ML-r2SCAN meta-GGA predicts that AlCoSnPt4 (space group P-42m) has a volume-normalized absorption cross section of a small nanosphere in water (400–700 nm) of 14 μm²/μm³.
ML-r2SCAN meta-GGA gives SrTa3Ga2Ni7 (space group P6/mmm) a volume-normalized absorption cross section of a small nanosphere in water (400–700 nm) of 13 μm²/μm³.